# Neural-network predictions for real and hypothetical materials (not simulated directly)

With ML-r2SCAN, we obtain for O dissolved in Cu at 750 K a grain-boundary segregation free energy ΔG_seg of -0.81 eV. With ML-r2SCAN, we obtain for In in Ti at 400 K a grain-boundary segregation free energy ΔG_seg of -0.24 eV. Calculations on Tl in Ru at 750 K with ML-r2SCAN yield a grain-boundary segregation free energy ΔG_seg of -0.95 eV. Calculations on Te solute in hcp Co at 550 K with ML-r2SCAN yield a grain-boundary segregation free energy ΔG_seg of -0.77 eV. With ML-r2SCAN, we obtain for Sn dissolved in Ag at 900 K a grain-boundary segregation free energy ΔG_seg of -0.13 eV. With ML-r2SCAN, we obtain for In dissolved in Cu at 500 K a grain-boundary segregation free energy ΔG_seg of -0.56 eV. With ML-r2SCAN, we obtain for Pd dissolved in Ir at 900 K a grain-boundary segregation free energy ΔG_seg of -0.33 eV. Calculations on Pb dissolved in Rh at 800 K with ML-r2SCAN yield a grain-boundary segregation free energy ΔG_seg of -0.86 eV. Calculations on Au dissolved in Ni at 450 K with ML-r2SCAN yield a grain-boundary segregation free energy ΔG_seg of -0.62 eV. Calculations on Hg dissolved in Pt at 550 K with ML-r2SCAN yield a grain-boundary segregation free energy ΔG_seg of -0.35 eV. Calculations on Hf dissolved in Ni at 750 K with ML-r2SCAN yield a grain-boundary segregation free energy ΔG_seg of -0.88 eV. Calculations on Pt dissolved in Al at 700 K with ML-r2SCAN yield a grain-boundary segregation free energy ΔG_seg of -0.56 eV. Calculations on Hg dissolved in Ag at 550 K with ML-r2SCAN yield a grain-boundary segregation free energy ΔG_seg of -0.14 eV. With ML-r2SCAN, we obtain for Y dissolved in Rh at 700 K a grain-boundary segregation free energy ΔG_seg of -1.18 eV. With ML-r2SCAN, we obtain for Rh in Ru at 600 K a grain-boundary segregation free energy ΔG_seg of -0.19 eV. With ML-r2SCAN, we obtain for In dissolved in Rh at 600 K a grain-boundary segregation free energy ΔG_seg of -0.53 eV. Calculations on Sb dissolved in Co at 750 K with ML-r2SCAN yield a grain-boundary segregation free energy ΔG_seg of -0.67 eV. Calculations on Zr dissolved in Pt at 600 K with ML-r2SCAN yield a grain-boundary segregation free energy ΔG_seg of -0.18 eV. With ML-r2SCAN, we obtain for Ga dissolved in Cu at 850 K a grain-boundary segregation free energy ΔG_seg of -0.22 eV. Calculations on Zn dissolved in Al at 450 K with ML-r2SCAN yield a grain-boundary segregation free energy ΔG_seg of -0.16 eV. With ML-r2SCAN, we obtain for Se dissolved in Cu at 500 K a grain-boundary segregation free energy ΔG_seg of -0.83 eV. With ML-r2SCAN, we obtain for Sn dissolved in Rh at 800 K a grain-boundary segregation free energy ΔG_seg of -0.53 eV. With ML-r2SCAN, we obtain for Mn dissolved in Al at 550 K a grain-boundary segregation free energy ΔG_seg of -0.10 eV. Calculations on I in Cu at 400 K with ML-r2SCAN yield a grain-boundary segregation free energy ΔG_seg of -1.32 eV. With ML-r2SCAN, we obtain for Ru dissolved in Ta at 750 K a grain-boundary segregation free energy ΔG_seg of -0.43 eV. Calculations on In dissolved in Ru at 800 K with ML-r2SCAN yield a grain-boundary segregation free energy ΔG_seg of -0.73 eV. With ML-r2SCAN, we obtain for Na dissolved in Ti at 400 K a grain-boundary segregation free energy ΔG_seg of -0.30 eV. Calculations on In dissolved in Ir at 900 K with ML-r2SCAN yield a grain-boundary segregation free energy ΔG_seg of -0.77 eV. With ML-r2SCAN, we obtain for N in Cu at 800 K a grain-boundary segregation free energy ΔG_seg of -0.57 eV. With ML-r2SCAN, we obtain for B in Ti at 550 K a grain-boundary segregation free energy ΔG_seg of -0.40 eV. Calculations on Sn dissolved in Ru at 800 K with ML-r2SCAN yield a grain-boundary segregation free energy ΔG_seg of -0.69 eV. Calculations on Zn dissolved in Pt at 450 K with ML-r2SCAN yield a grain-boundary segregation free energy ΔG_seg of 0.00 eV.